Machine-learning estimates, not calculations

Formula & Method & Remark & Work of separation [J/m^2] \\
\hline
Ag$_3$Sn (100) (Pmmn)/BaPd (010) (Cmcm) & estimated r2SCAN+rVV10 & - & 1.2 \\
Cd(0001) on NaF(001) (rock salt structure) & estimated r2SCAN+rVV10 & this method failed a lab check: a work of adhesion's change between two substrates & 0.3 \\
palladium (110) (Fm$\bar{3}$m)/BiAlO$_3$ (11$\bar{2}$0) (R3c) & estimated r2SCAN+rVV10 & this method failed a lab check: work of separation & 1.8 \\
NbPd$_3$ (001) (I4/mmm)/YRh$_2$ (111) (Fd$\bar{3}$m) & estimated r2SCAN+rVV10 & - & 3.8 \\